Estimates, from a fitted model

ML-estimated Debye temperature [K]:
Tc0.99Ir0.01 is 448
Zr2Fe0.23Ni0.77 is 225
Ba2MoCuO6 is 360
S0.6Se0.4 is 158
Li3Ca2SbS6 is 322
Rb5AgSe2O4 is 177
AuAl5Te8 is 198
Pb0.68Sb1.32Pd is 196
YB2Zn5 is 431
Fe1.1Rh0.9 is 367
In17Te15 (space group Pm-3m) is 152
Cs6Cu8SnS9 is 196
Ce3Sn5 is 210
Ga0.95La0.05S is 259
ScGe5Rh is 330
Sr2CuSO6 is 371
K0.95Pd0.1Ni1.76Se2 is 199
Y0.75Ce0.25 is 193
AlPtGe is 263
Sn0.62In0.8Tl0.38Se2 is 174
Lu5In4Ir2 is 217
ZnPdAs (space group F-43m) is 220
PbSe0.05Te0.95 is 169
PrSi2Ir2 is 338